# Neural-network predictions for known or invented materials (not calculations)

Calculations on hexagonal Sn4Rh6U (No. 187) with ML-DFT (r2SCAN) yield a resistivity times mean free path of 28 ×10⁻¹⁶ Ω m².